Estimates for ideal, clean interfaces

- RuAl(110) on TiSi2(111) (C54 structure): ML-r2SCAN+rVV10 (remark: this method has passed no lab check, and failed one on pairs that react) interfacial work of separation 3.63 J/m^2